# Values estimated by a neural network for possibly hypothetical materials (not simulated directly)

The (041) facet of strontium chromium oxide SrCr₁₀O₁₅ (Cmce) was studied in ML-r²SCAN+rVV10, where its VBM depth below vacuum equals 3.91 eV.
Within ML-DFT-r2SCAN, the (010) facet of CsK₂B₆O₁₀Cl (Cm) is found to have a VBM depth below vacuum of 6.09 eV.
The (102) facet of scandium indium gallium antimonide ScIn₆GaSb₈ (I4̄2m) was studied in ML-r²SCAN+rVV10, where its VBM depth below vacuum equals 4.82 eV.
The (110) facet of CdGeAs₂ (I4̄2d) was studied in ML-r²SCAN+rVV10, where its VBM depth below vacuum equals 5.21 eV.